Cs3K3Al2F12 in I4/m by ML-hybrid DFT (HSE06) => electronic contribution to the dielectric constant 2.04
KB4C2N3 in Cmcm by ML-hybrid DFT (HSE06) => electronic contribution to the dielectric constant 4.39
yttrium titanium tantalate in P2_1/c, Y self-interstitial (Y_{i}), in the growth that favours it most by ML-r²SCAN with HSE06 band edges (remark: further charges may be stable) => formation energy with the Fermi level at midgap 0.73 eV
Sc7Se4S5 in C2 by ML-r²SCAN+rVV10 => predicted band-gap energy 0.00 eV
Mg2VAu9 in P4/mmm by ML-DFT (r2SCAN) => modulus of rigidity (G) 30.2 GPa
a-As4Se96 by ML-r²SCAN+rVV10 (remark: a learned potential made the glass) => energy of formation from the elements 0.08 eV atom⁻¹
HfAlRu4B2 in R-3m by ML-DFT (r2SCAN) => bulk modulus B 258 GPa
amorphous 74.3SiO2·9.3Ga2O3·16.4CaO by ML-r²SCAN+rVV10 (remark: a learned potential made the glass) => tensile modulus 66 GPa
CaSiNi3Ge3O12 in P2/c by ML-DFT (r2SCAN) => ε∞ (r2SCAN) 3.62
Cs2NaAu3(CN)6 in P63/mmc by ML-DFT (r2SCAN) => electron effective mass 0.50 mₑ
Y2SnN in P6_3/mmc by ML-r²SCAN+rVV10 => modulus of rigidity (G) 66 GPa
CaB2S4 in P2_1/c, B-on-S antisite (B_{S}), in the growth that favours it most by ML-r²SCAN with HSE06 band edges (remark: further charges may be stable) => formation energy with the Fermi level at midgap 3.23 eV
Nb3Co4P2 in Cmmm, (130) surface by ML-DFT (r2SCAN) => WF 4.33 eV
P2_1/c SrBiO3(010) with a Cmcm MgTi2O5(110) overlayer by ML-r²SCAN+rVV10 (remark: this method failed a lab check) => interfacial work of separation 1.38 J/m^2
BaSc2Te4 in Pnma, Zr on Sc's site by ML-DD-RSH-CAM (remark: further charges may be stable) => (+1/0) defect level above the top of the valence band 0.90 eV
Dy2SO6 in I-42m, (102) surface, from the bulk band edges by ML-hybrid DFT (HSE06) (remark: 4f levels left out) => E_vac − E_VBM 8.01 eV